# Surrogate-model predictions for real and hypothetical materials

1. Sr(111)/PtSi(111): ML-r²SCAN+rVV10 (remark: this method failed a lab check) work of separation (WoS) 2.4 J/m2